{"formula": "ordered ZnSe0.25S0.75", "sg": "P-43m, cubic", "case": "P_S, at the allowed chemical potentials that minimize its formation energy", "xc": "ML-r2SCAN with HSE06 band edges", "remark": "further charges may be stable", "defect formation energy with EF halfway between the VBM and CBM [eV]": 0.52}
{"formula": "Ba16Ag8Sc7GaO32", "sg": "I4/mmm, tetragonal", "case": "Ho_Ga, at the allowed chemical potentials that minimize its formation energy", "xc": "ML-r2SCAN with HSE06 band edges", "remark": "further charges may be stable", "defect formation energy with EF halfway between the VBM and CBM [eV]": 0.65}